orthorhombic PbAl2Se2O2 [No. 66] was studied in ML-r²SCAN+rVV10, where its hole effective mass m_p* equals 0.71 mₑ.
cubic LiCdAl3As4 [No. 215] was studied in ML-r²SCAN+rVV10, where its hole effective mass m_p* equals 0.58 mₑ.
orthorhombic K2RuONBr5 [No. 62] was studied in ML-r²SCAN, where its hole effective mass m_p* equals 6.2 mₑ.
monoclinic Sr2CeNpP4 [No. 10] was studied in ML-r²SCAN+rVV10, where its hole effective mass m_p* equals 1.28 mₑ.
orthorhombic Mn2(PO4)(OH) [No. 62] was studied in ML-r²SCAN, where its hole effective mass m_p* equals 9.2 mₑ.
Within ML-r²SCAN+rVV10, trigonal ThP2O6F2 [No. 164] is found to have a hole effective mass m_p* of 2.22 mₑ.
Within ML-r²SCAN+rVV10, triclinic LiTlAgAsCl6 [No. 2] is found to have a hole effective mass m_p* of 1.94 mₑ.
Within ML-r²SCAN, triclinic CsSn2Li3Se5 [No. 1] is found to have a hole effective mass m_p* of 1.83 mₑ.
tetragonal Rb2KReO4 [No. 82] was studied in ML-r²SCAN, where its hole effective mass m_p* equals 9.7 mₑ.
Within ML-r²SCAN+rVV10, triclinic C14H9O10S2Yb [No. 2] is found to have a hole effective mass m_p* of 8.2 mₑ.
Within ML-r²SCAN, monoclinic BaB2O2(OH)4 [No. 15] is found to have a hole effective mass m_p* of 6.7 mₑ.
Fr2MnS2 [Ibam] was studied in ML-r²SCAN+rVV10, where its hole effective mass m_p* equals 6.7 mₑ.
monoclinic CaMg3CdTe5 [No. 4] was studied in ML-r²SCAN+rVV10, where its hole effective mass m_p* equals 1.44 mₑ.
tetragonal CaSnN2 [No. 141] was studied in ML-r²SCAN+rVV10, where its hole effective mass m_p* equals 0.98 mₑ.
Within ML-r²SCAN+rVV10, rhombohedral Fr2Na3TcBiI12 [No. 148] is found to have a hole effective mass m_p* of 2.44 mₑ.
orthorhombic Rb2V3TeS6 [No. 69] was studied in ML-r²SCAN, where its hole effective mass m_p* equals 4.0 mₑ.